Predictions of a model fitted to DFT for possibly hypothetical materials.

crystal	symmetry	method	result
ordered Mg0.5Hg0.25Cd0.25Te	No. 9	ML-DD-r2SCANH with spin-orbit coupling	DD-r2SCANH minimum direct gap minus fundamental gap 0.000 eV
KO(111) (Cmce) on an AlP(111)B (F-43m) substrate, lattice match 3	-	ML-r2SCAN+rVV10	dipole-induced potential shift at the interface -3.01 eV
Ga2Cu2PtNiHf2	No. 115	ML-DFT-r2SCAN	reflection dip wavelength λ_dip 463 nm
Zr3Sc3Ge2BRu3Rh6	No. 164	ML-DFT-r2SCAN	reflection dip wavelength λ_dip 504 nm
Nb3Se (niobium selenide)	No. 63	ML-DFT-r2SCAN	maximum phonon wavenumber 270 cm-1
Rb2Mo3O10 (rubidium trimolybdate)	No. 62	ML-DFT-r2SCAN	largest site-resolved magnetic moment 0.55 Bohr magnetons
Cs6Na2Si4Ag3P9	No. 6	ML-r2SCAN+rVV10	CB1–CB2 separation 0.25 eV
Cu2H15C13Br2N5	No. 57	ML-r2SCAN+rVV10 shifted to the HSE06 gap	absorption coefficient at 589 nm from direct transitions 0.0 per μm